Estimates, from a fitted model

Columns: ML-estimated C_11 [GPa]; ML-estimated Debye θ [K]; ML-estimated room-temperature thermal conductivity [W/(m K)]; ML-estimated modulus of compression [gigapascals]; ML-estimated volume per atom [Å³ per atom]
Nb2CoPb3O9: 165, 327, 1.3, 115, 13.28
Fm-3m Mn23P0.2B5.8: 281, 540, 7.2, 183, 10.40
rubidium strontium fluoride: 87, 295, 2.4, 42.7, 20.1
Rb5Mn2Cl9: 35.7, 190, 1.0, 18.7, 30.7
selenium hexafluoride (Im-3m): 8.0, 147, 1.5, 6.0, 15.25
LiPd3: 169, 282, 54, 142, 14.13
Im-3m fluorine: 6.1, 157, 2.8, 3.93, 15.47
La2OsO5: 226, 358, 3.0, 141, 14.40